Rough figures, taken from calculations and perturbed at random.

Within approximate DFT-HSE06, the segregation energy (from the interior of Si) for Ga substituting for Ge or Si at the Si0.75Ge0.25/Si(110) heterointerface (1.19×10¹⁴ atoms/cm²) (remark: the alloy is an ordered stand-in) comes to -0.17 eV.
Note on a gallium–gallium defect pair (Ga_{Sn}–Ga_{Sn}) in rutile SnO2 (P42/mnm): transition level above valence band (0/-1) with approximate DFT-r2SCAN is about 0.4 eV.
The entry for Na-doped Ta at 500 K records the approximate DFT-r2SCAN free energy of segregation to grain boundaries as -1.1 eV.
With exchange and correlation described by approximate DFT-HSE06, the top of the highest hop in which the guest moves for diffusion of the Se_{S}-v_{S} complex in bulk 2H-MoS2 (net charge 0) (remark: At the highest saddle the closed shell isn't the lowest electronic state; If the spin changes on the way, to 2 unpaired electrons, the barrier in r2SCAN could be as low as 2.49 eV; If the spin changes on the way, to 2 unpaired electrons, the barrier in HSE06 could be as low as 2.41 eV) is 2.75 eV.
Using approximate r2SCAN+rVV10 with HSE06 band edges, we find that the electron barrier for P63/mmc MnSb(10-10) on R3m BaTiO3(11-20) (remark: this method failed a lab check: a barrier's change between two metals on one substrate) is about 0.49 eV.
Within approximate DFT-r2SCAN, the top of the highest hop in which the guest moves for Al migration by the vacancy mechanism in ZnO (P63mc, wurtzite, on Zn's site, paired with a vacancy of Zn, charge -1) comes to about 1.6 eV.
Our approximate DFT-r2SCAN estimate of the segregation energy (from the interior of Si0.75Ge0.25) for Te substituting for Ge or Si at the Si0.75Ge0.25/Si(110) heterointerface (1.19×10¹⁴ atoms/cm²) (remark: the alloy is an ordered stand-in) is about 0.04 eV.
In the approximate DFT-r2SCAN description of a magnesium–sulfur defect pair (Mg_{Ga}–S_{As}) in GaAs (gallium arsenide), the lowest energy found relative to the nearest pair (charge 0, 4.7 Å apart) is 0.6 eV.
The segregation energy from the bulk for As for Si in plane 5 (site 1, with 1 Ge and 3 Si as neighbours) at a contact of amorphous Ti0.33(Si,Ge)0.67 on Si0.5Ge0.5, sample 4, according to approximate r2SCAN (Ansatz, unrelaxed), is about -0.26 eV.
If you need the hole barrier for TiAl3/diamond(111) (remark: this method failed its lab check), approximate r2SCAN with HSE06 band edges gives 0.61 eV.
As for P-doped Cu at 500 K, the free energy of segregation to grain boundaries with approximate DFT-r2SCAN comes out at about -0.65 eV.
The approximate DFT-r2SCAN functional places the partition energy (inside Si0.5Ge0.5 less inside Ge) for tellurium replacing germanium or silicon at the interface of Si0.5Ge0.5 grown on (001)-oriented germanium (1.55×10¹⁴ atoms/cm²) (remark: the alloy is an ordered stand-in) at about -0.3 eV.
Evaluating the binding energy (positive if they attract) (between neutral defects) for a fluorine–phosphorus defect pair (F_{O}–P_{Si}) in Si2N2O (Cmc21) (remark: the host may rearrange around F_O(0)) with approximate DFT-HSE06 gives about 4.7 eV.
As for Pb in place of Ge or Si at the interface of Si0.5Ge0.5 on Si(110) (1.19×10¹⁴ per cm²) (remark: the alloy is an ordered stand-in), the segregation energy (from the interior of Si) with approximate DFT-r2SCAN comes out at about 0.0 eV.
According to approximate r2SCAN+rVV10 with HSE06 band edges, the hole barrier for the LaMg(100) [Pm-3m]/SiS2(010) [Ibam] interface (remark: this method failed a lab check: a barrier's change between two metals on one substrate) equals about 2.2 eV.
